Q: What does ML-r2SCAN+rVV10 with HSE06 band edges give for HfO$_2$(100) [Pca2$_1$] with a LaMg$_2$(110) [Fd$\bar{3}$m] overlayer (remark: this method failed a lab check)?
A: The electron barrier is 1.25 eV.

Q: What does ML-r2SCAN+rVV10 with HSE06 band edges give for NdNbO$_4$(010) [C2/c] with a V$_2$AlC(0001) [P6$_3$/mmc] overlayer (remark: this method failed a lab check; 4f levels left out)?
A: The electron barrier is 0.81 eV.

Q: What does ML-r2SCAN+rVV10 with HSE06 band edges give for PbTiO$_3$(100) [Pm$\bar{3}$m] with a Mg(10$\bar{1}$1) [P6$_3$/mmc] overlayer (remark: this method failed a lab check)?
A: The electron barrier is 0.08 eV.

Task: estimate the ML-r2SCAN+rVV10 with HSE06 band edges result for TlBiTe$_2$(0001) [R$\bar{3}$m] with a TiAl(101) [P4/mmm] overlayer (remark: this method failed a lab check).
Answer: electron barrier -0.49 eV

Q: What does ML-r2SCAN+rVV10 with HSE06 band edges give for Na$_2$Te(111) [Fm$\bar{3}$m] with a TaN(10$\bar{1}$1) [P$\bar{6}$2m] overlayer (remark: this method failed a lab check)?
A: The electron barrier is 0.52 eV.

Task: estimate the ML-r2SCAN+rVV10 with HSE06 band edges result for BaMg$_2$P$_2$(10$\bar{1}$1) [P$\bar{3}$m1] with a NbN(100) [Fm$\bar{3}$m] overlayer (remark: this method failed a lab check).
Answer: electron barrier 0.23 eV

Task: estimate the ML-r2SCAN+rVV10 with HSE06 band edges result for K$_2$Te(111) [Fm$\bar{3}$m] with a Ni$_3$Sn$_4$(20$\bar{1}$) [C2/m] overlayer (remark: this method failed a lab check).
Answer: electron barrier 0.90 eV

Q: What does ML-r2SCAN+rVV10 with HSE06 band edges give for SrTe(100) [Fm$\bar{3}$m] with a WN(0001) [P$\bar{6}$m2] overlayer (remark: this method failed a lab check)?
A: The electron barrier is 0.30 eV.

Q: What does ML-r2SCAN+rVV10 with HSE06 band edges give for GdNbO$_4$(010) [C2/c] with an Ag$_3$Sn(100) [Pmmn] overlayer (remark: this method failed a lab check; 4f levels left out)?
A: The electron barrier is 0.94 eV.

Task: estimate the ML-r2SCAN+rVV10 with HSE06 band edges result for CdSnP$_2$(100) [I$\bar{4}$2d] with a WC(10$\bar{1}$0) [P$\bar{6}$m2] overlayer (remark: this method failed a lab check).
Answer: electron barrier 0.40 eV

Q: What does ML-r2SCAN+rVV10 with HSE06 band edges give for AgLaOS(001) [P4/nmm] with a HfIr$_3$(100) [Pm$\bar{3}$m] overlayer (remark: this method failed a lab check)?
A: The electron barrier is 0.90 eV.

Task: estimate the ML-r2SCAN+rVV10 with HSE06 band edges result for CaHCl(001) [P4/nmm] with a Pt(110) [Fm$\bar{3}$m] overlayer (remark: this method failed a lab check).
Answer: electron barrier 2.35 eV

Task: estimate the ML-r2SCAN+rVV10 with HSE06 band edges result for SrH$_2$(100) [Pnma] with a MoO$_2$(100) [P4$_2$/mnm] overlayer (remark: this method failed a lab check).
Answer: electron barrier 2.67 eV

Q: What does ML-r2SCAN+rVV10 with HSE06 band edges give for Cu$_3$VS$_4$(100) [P$\bar{4}$3m] with a NiSi(001) [Pnma] overlayer (remark: this method failed a lab check)?
A: The electron barrier is 0.55 eV.

Q: What does ML-r2SCAN+rVV10 with HSE06 band edges give for BaZrO$_3$(100) [Pm$\bar{3}$m] with a TiSi(110) [Pnma] overlayer (remark: this method failed a lab check)?
A: The electron barrier is 1.07 eV.

Q: What does ML-r2SCAN+rVV10 with HSE06 band edges give for HgF$_2$(110) [Fm$\bar{3}$m] with a MoSi$_2$(110) [I4/mmm] overlayer (remark: this method failed a lab check)?
A: The electron barrier is -0.16 eV.

Q: What does ML-r2SCAN+rVV10 with HSE06 band edges give for Ba$_4$Sb$_2$O(101) [I4/mmm] with a Pd$_{20}$Te$_7$(11$\bar{2}$0) [R$\bar{3}$] overlayer (remark: this method failed a lab check)?
A: The electron barrier is 0.61 eV.

Q: What does ML-r2SCAN+rVV10 with HSE06 band edges give for HfSe$_3$(001) [P2$_1$/m] with a Sn(100) [I4$_1$/amd] overlayer (remark: this method failed a lab check)?
A: The electron barrier is 0.25 eV.

Task: estimate the ML-r2SCAN+rVV10 with HSE06 band edges result for InGaN$_2$(010) [Pmc2$_1$] [wurtzite (10-10)] with a Ta(110) [Im$\bar{3}$m] overlayer (remark: this method failed a lab check).
Answer: electron barrier -0.17 eV

Q: What does ML-r2SCAN+rVV10 with HSE06 band edges give for SrZnO$_2$(001) [Pnma] with a ZrC(100) [Fm$\bar{3}$m] overlayer (remark: this method failed a lab check)?
A: The electron barrier is 0.98 eV.

Task: estimate the ML-r2SCAN+rVV10 with HSE06 band edges result for TbNiSb(110) [F$\bar{4}$3m] with a Pt$_2$B(10$\bar{1}$0) [P6$_3$/mmc] overlayer (remark: this method failed a lab check; 4f levels left out).
Answer: electron barrier 0.24 eV

Task: estimate the ML-r2SCAN+rVV10 with HSE06 band edges result for Ca$_2$ZnN$_2$(001) [I4/mmm] with a FeCo(110) [Pm$\bar{3}$m] overlayer (remark: this method failed a lab check).
Answer: electron barrier 1.15 eV

Q: What does ML-r2SCAN+rVV10 with HSE06 band edges give for InGaO$_3$(0001) [P6$_3$/mmc] with a SrHg(100) [Pm$\bar{3}$m] overlayer (remark: this method failed a lab check)?
A: The electron barrier is -0.49 eV.

Q: What does ML-r2SCAN+rVV10 with HSE06 band edges give for CaHI(001) [P4/nmm] with a Co$_2$AlSi$_2$(01$\bar{1}$1) [P$\bar{3}$m1] overlayer (remark: this method failed a lab check)?
A: The electron barrier is 1.70 eV.

Q: What does ML-r2SCAN+rVV10 with HSE06 band edges give for InSe(0001) [R3m] with a Co$_2$MnSi(110) [Fm$\bar{3}$m] overlayer (remark: this method failed a lab check)?
A: The electron barrier is 0.14 eV.

Q: What does ML-r2SCAN+rVV10 with HSE06 band edges give for AlAsO$_4$(10$\bar{1}$2) [P3$_1$21] with a SrHg(110) [Pm$\bar{3}$m] overlayer, fit 2 (remark: this method failed a lab check)?
A: The electron barrier is 0.84 eV.

Q: What does ML-r2SCAN+rVV10 with HSE06 band edges give for CaS(100) [Fm$\bar{3}$m] with a MoO$_2$(010) [P2$_1$/c] overlayer (remark: this method failed a lab check)?
A: The electron barrier is 2.74 eV.

Q: What does ML-r2SCAN+rVV10 with HSE06 band edges give for GeTe(11$\bar{2}$0) [R3m] with a TbHg(110) [Pm$\bar{3}$m] overlayer (remark: this method failed a lab check; 4f levels left out)?
A: The electron barrier is 0.44 eV.

Q: What does ML-r2SCAN+rVV10 with HSE06 band edges give for Y$_3$Al$_5$O$_{12}$(110) [Ia$\bar{3}$d] with a TiW(110) [Fd$\bar{3}$m] [bcc (110)] overlayer (remark: this method failed a lab check)?
A: The electron barrier is 1.54 eV.

Task: estimate the ML-r2SCAN+rVV10 with HSE06 band edges result for P63/mmc Zr2InN(0001) on Pnma ScAlO3(110), fit 2 (remark: this method failed a lab check).
Answer: electron barrier 2.03 eV

Q: What does ML-r2SCAN+rVV10 with HSE06 band edges give for CdCN$_2$(01$\bar{1}$2) [R$\bar{3}$m] with a TiSi$_2$(021) [Cmcm] overlayer (remark: this method failed a lab check)?
A: The electron barrier is 1.77 eV.

Q: What does ML-r2SCAN+rVV10 with HSE06 band edges give for CdS(100) [F$\bar{4}$3m] with a ScAs(100) [Fm$\bar{3}$m] overlayer (remark: this method failed a lab check)?
A: The electron barrier is 0.65 eV.